The following values are all machine-learning estimates of the named functional's results, rather than calculations or measurements. Some random noise has been added.

[ML-predicted r2SCAN+rVV10] The work of separation (relaxed, with the impurity staying on whichever surface gives the lower energy) for the Ir(111)/Pt-ended PtCoO2(0001) boundary decorated with O impurities at 1.3e15 cm⁻² (remark: this method has passed no lab check, and failed one on pairs that react) is about 3.2 J m-2.
The ML-predicted r2SCAN+rVV10 prediction for the work of separation after relaxation of Al(001)/HfSi2(111) with B at a coverage of 1/2 ML between film and substrate (remark: this method has passed no lab check, and failed one on pairs that react) is 2.0 J m-2.
For the relaxed separation work (lower of the values for leaving the impurity on the film or on the substrate) for an overlayer of W(110) on Sr-ended SrVO3(001) with 1.1e15 O atoms per square centimetre at the buried interface (remark: not checked against measurements), the ML-predicted r²SCAN value is about 1.2 J m-2.
Next is Pt(111) on B-ended TiB2(0001) with C impurities at 1.8e14 cm⁻² trapped beneath the film (remark: not checked against measurements), where ML-predicted r²SCAN puts the relaxed separation work (lower of the values for leaving the impurity on the film or on the substrate) at 2.63 J m-2.
For the interface between Ru(0001) and ZrC(110) containing C at an areal density of 12.8 nm^-2 (remark: this method has passed no lab check, and failed one on pairs that react), the ML-predicted r2SCAN+rVV10 separation energy per unit area (after relaxation, impurity kept on the side that minimizes the energy) is 3.85 J m-2.
Within ML-predicted r2SCAN+rVV10, the relaxed adhesion energy (work per area to split the interface, minimized over which surface keeps the impurity) for the W(110)/Mo-ended Mo2B(001) interface with 1.3e15 P atoms per square centimetre (remark: this method has passed no lab check, and failed one on pairs that react) comes to 3.7 J m-2.
System: the Ba(110)/Ni2Si(100) interface after the addition of 9.7 atoms/nm² of Ti (remark: not checked against measurements); functional: ML-predicted r²SCAN; work of separation after relaxation: 1.1 J m-2.
Note on Rh(001) on polar orthorhombic hafnia-type HfO2(100) with 11.9 atoms of Al per square nanometre between them (remark: this method failed a lab check: a work of adhesion's change between two substrates): separation energy per unit area (after relaxation, impurity kept on the side that minimizes the energy) with ML-predicted r2SCAN+rVV10 is about 2.6 J m-2.
Within the ML-predicted r2SCAN+rVV10 approximation, the film-substrate work of separation (including relaxation, with the impurity remaining on the surface where it is more stable) for Ni2Si(100) coated with Ba(110), with S at 1.17 monolayer coverage at the boundary (remark: this method has passed no lab check, and failed one on pairs that react) takes the value 1.8 J m-2.
Property: relaxed separation work; system: the interface between W(110) and S-ended Ti2SC(0001) containing a sheet density of 4.5e14 Cr atoms per cm² (remark: not checked against measurements); ML-predicted r²SCAN value: 2.0 J m-2.
For reference, the ML-predicted r2SCAN+rVV10 work of separation after relaxation for a layer of W(110) on a substrate of B-ended HfB2(0001) with Mg at 0.58 monolayer coverage sandwiched between them (remark: this method has passed no lab check, and failed one on pairs that react) is 2.72 J m-2.
[ML-predicted r2SCAN+rVV10] The relaxed separation work for an overlayer of Au(111) on NbN(001) with 3.8 atoms of Cl per square nanometre at the buried interface (remark: this method has passed no lab check, and failed one on pairs that react) is 0.4 J m-2.
For Sc(0001) on VB(111) with an amount of S equivalent to 2/3 ML trapped beneath the film (remark: not checked against measurements), the ML-predicted r²SCAN relaxed separation work (lower of the values for leaving the impurity on the film or on the substrate) is 3.4 J m-2.
For the film-substrate work of separation (including relaxation, with the impurity remaining on the surface where it is more stable) of Pt(001) on Li2O(110) with 1.0e15 atoms/cm² of Cl where the two meet (remark: not checked against measurements), ML-predicted r²SCAN yields 0.29 J m-2.
We consider Al(111) deposited over Al impurities at 6.7e14 cm⁻² on tetragonal zirconia-type HfO2(101) (remark: this method failed a lab check: a work of adhesion's change between two substrates), for which the ML-predicted r2SCAN+rVV10 relaxed separation work (lower of the values for leaving the impurity on the film or on the substrate) is 1.5 J m-2.
[ML-predicted r2SCAN+rVV10] The relaxed film-substrate work of separation for Zr-ended CaZrO3(010) coated with Ag(111), with an amount of C equivalent to 0.92 ML at the boundary (remark: this method failed a lab check: a work of adhesion's change between two substrates) is 0.5 J m-2.
